Surrogate-model predictions

Calculations on Ta₂C(0001) (P3̄m1)/BaAl₂Te₄(100) (P4/nbm) with ML-estimated r²SCAN+rVV10 (remark: this method failed a lab check: work of separation) yield an ideal work of separation (W_sep) of 2.02 J/m^2.
With ML-estimated r²SCAN+rVV10, we obtain for Ti₃O(0001) (P3̄1c)/Pt₂B(101̄0) (P6₃/mmc) an ideal work of separation (W_sep) of 5.58 J/m^2.
With ML-estimated r²SCAN+rVV10, we obtain for Fm-3m Cu(110) on I4/mmm Ca4As2O(001) (remark: this method failed a lab check: work of separation) an ideal work of separation (W_sep) of 1.47 J/m^2.
Calculations on Zn₂SnO₄(001) (Imma) [spinel (100)]/PbS(100) (Fm3̄m) with ML-estimated r²SCAN+rVV10 yield an ideal work of separation (W_sep) of 1.2 J/m^2.
Calculations on Tb(0001) (P6₃/mmc)/ZrN(100) (Fm3̄m) with ML-estimated r²SCAN+rVV10 yield an ideal work of separation (W_sep) of 2.38 J/m^2.
Calculations on PtCoO₂(0001) (R3̄m)/Sn(110) (I4₁/amd) with ML-estimated r²SCAN+rVV10 yield an ideal work of separation (W_sep) of 4.05 J/m^2.
With ML-estimated r²SCAN+rVV10, we obtain for YGe₃(010) (Cmcm)/CdS(101̄0) (P6₃mc) (remark: this method failed a lab check: work of separation) an ideal work of separation (W_sep) of 1.29 J/m^2.
Calculations on Cu₃Sn(021) (Pmmn)/AcH₂(111) (Fm3̄m) with ML-estimated r²SCAN+rVV10 yield an ideal work of separation (W_sep) of 1.68 J/m^2.
With ML-estimated r²SCAN+rVV10, we obtain for Pm-3n V3Si(110) on I-43d Cu15Si4(110) an ideal work of separation (W_sep) of 4.69 J/m^2.
Calculations on Pm-3m MgAu(110) on Fm-3m Ag(110) with ML-estimated r²SCAN+rVV10 yield an ideal work of separation (W_sep) of 1.93 J/m^2.
With ML-estimated r²SCAN+rVV10, we obtain for CdSe(100) (F4̄3m)/Ba₂ZnN₂(101) (I4/mmm) an ideal work of separation (W_sep) of 0.98 J/m^2.
Calculations on Pm-3m FeNi3(110) on Fm-3m LiCl(100) with ML-estimated r²SCAN+rVV10 (remark: this method failed a lab check: work of separation) yield an ideal work of separation (W_sep) of 0.56 J/m^2.
Calculations on ZrRh₃(110) (Pm3̄m)/Cu₂S(100) (P4₃2₁2) with ML-estimated r²SCAN+rVV10 (remark: this method failed a lab check: work of separation) yield an ideal work of separation (W_sep) of 2.36 J/m^2.
With ML-estimated r²SCAN+rVV10, we obtain for Ru(101̄1) (P6₃/mmc)/As₂Te₃(001) (C2/m) (remark: this method failed a lab check: work of separation) an ideal work of separation (W_sep) of 2.79 J/m^2.
With ML-estimated r²SCAN+rVV10, we obtain for CuAu(101) on Co-ended CoSi(111) (FeSi structure) (remark: this method has passed no lab check, and failed one on pairs that react) a separation work of 2.55 J/m^2.
Calculations on AlAs(100) (F4̄3m)/PrOBr(001) (P4/nmm) with ML-estimated r²SCAN+rVV10 yield an ideal work of separation (W_sep) of 0.59 J/m^2.
With ML-estimated r²SCAN+rVV10, we obtain for Zr₅Si₃(101̄0) (P6₃/mcm)/RbHgF₃(110) (Pm3̄m) (remark: this method failed a lab check: work of separation) an ideal work of separation (W_sep) of 4.34 J/m^2.
With ML-estimated r²SCAN+rVV10, we obtain for ZrTe(112̄0) (P6̄m2)/ZnO(0001)A (P6₃mc) (remark: this method failed a lab check: work of separation) an ideal work of separation (W_sep) of 2.8 J/m^2.
Calculations on 6H SiC(0001)B on I41/amd CaCrO4(110) with ML-estimated r²SCAN+rVV10 yield an ideal work of separation (W_sep) of 1.68 J/m^2.
Calculations on Fdd2 Sr3P4(110) on Pm-3m BaSnO3(100) with ML-estimated r²SCAN+rVV10 yield an ideal work of separation (W_sep) of 1.71 J/m^2.
With ML-estimated r²SCAN+rVV10, we obtain for Pt(111) on top of Mo-terminated Mo₂B(001) (CuAl2 type) (remark: this method has passed no lab check, and failed one on pairs that react) a separation work of 5.8 J/m^2.
With ML-estimated r²SCAN+rVV10, we obtain for TmAu(111) (Pm3̄m)/Hf(101̄1) (P6₃/mmc) an ideal work of separation (W_sep) of 2.99 J/m^2.
With ML-estimated r²SCAN+rVV10, we obtain for Pd₃S(001) (Cmcm)/Zr(0001) (P6₃/mmc) an ideal work of separation (W_sep) of 4.33 J/m^2.
Calculations on LaMg₃(110) (Fm3̄m)/Cu₂GeTe₃(010) (Imm2) with ML-estimated r²SCAN+rVV10 yield an ideal work of separation (W_sep) of 1.55 J/m^2.
Calculations on Fm-3m Al(100) on Pca21 CoAsS(010) with ML-estimated r²SCAN+rVV10 (remark: this method failed a lab check: work of separation) yield an ideal work of separation (W_sep) of 1.56 J/m^2.
With ML-estimated r²SCAN+rVV10, we obtain for YB₂(112̄0) (P6/mmm)/TaO₂(100) (P4₂/mnm) an ideal work of separation (W_sep) of 1.68 J/m^2.
Calculations on NbBO₄(110) (I4₁/amd)/GaF₃(112̄0) (R3̄c) with ML-estimated r²SCAN+rVV10 yield an ideal work of separation (W_sep) of 1.59 J/m^2.
Calculations on Fm-3m TiC(100) on Fm-3m CaTe(100) with ML-estimated r²SCAN+rVV10 (remark: this method failed a lab check: work of separation) yield an ideal work of separation (W_sep) of 0.5 J/m^2.
Calculations on P63/mmc Mg(0001) on P6322 SrTa4O11(10-12) with ML-estimated r²SCAN+rVV10 (remark: this method failed a lab check: work of separation) yield an ideal work of separation (W_sep) of 1.41 J/m^2.
With ML-estimated r²SCAN+rVV10, we obtain for Pm-3n V3Sn(100) on Fm-3m ZrO2(110) (remark: this method failed a lab check: work of separation) an ideal work of separation (W_sep) of 2.09 J/m^2.
With ML-estimated r²SCAN+rVV10, we obtain for P63/mmc Ti2GaC(0001) on R-3m Ba3Nb2O8(0001) (remark: this method failed a lab check: work of separation) an ideal work of separation (W_sep) of 1.09 J/m^2.
Calculations on Ca(001) on top of KBr(110) (rock salt type) with ML-estimated r²SCAN+rVV10 (remark: this method failed a lab check: a work of adhesion's change between two substrates) yield a separation work of 0.37 J/m^2.